Machine-learning estimates.

ML-r²SCAN run on V12Zn3Ga4Cu2Rh15 (space group Amm2) finished: B0 = 207 GPa
ML-GGA-PBEsol run on YCo2AlC (space group Cmcm) finished: B0 = 158 GPa
ML-r2SCAN+rVV10 run on Zr8C3N2 (space group C2/m) finished: B0 = 172 GPa
ML-r²SCAN run on CaTh3Cu4 (space group Pm-3m) finished: B0 = 75 GPa